# Machine-learning estimates for materials that may not exist (not simulated directly)

Calculations on intermetallic MgZr12ScZn4 (P63mc) with ML-r²SCAN yield a Drude plasma energy ħΩ_p of 1.9 eV.